# Values estimated by a neural network for real and hypothetical materials (not simulated directly)

compound & space group & functional & remark & result \\
\hline
bilayer of MgCl2 & - & ML-r2SCAN+rVV10 & this method failed a lab check & work of adhesion (Wad) 0.168 J/m^2 \\
RbInAs2O7 & P21/c & ML-HSE06 & - & estimated electronic band gap 4.76 eV \\
Ca5Ge3Mg16Sn9 & #156 & ML-r²SCAN & - & ΔEf -0.43 eV/atom \\
Cu4MgPd5 & #123 & ML-r²SCAN & - & estimated electronic band gap 0.00 eV \\
Ga3LaO5(110) surface & #63 & ML-r²SCAN & - & specific surface energy 0.86 J/m^2 \\
GaHg2RbSe4 & #82 & ML-HSE06 & - & estimated electronic band gap 1.21 eV \\
Al2La3MgO9 & #71 & ML-r²SCAN & - & estimated electronic band gap 0.00 eV \\
amorphous Si75H25 oxide & - & ML-r²SCAN & a learned potential made the glass & ε(0) 3.92 \\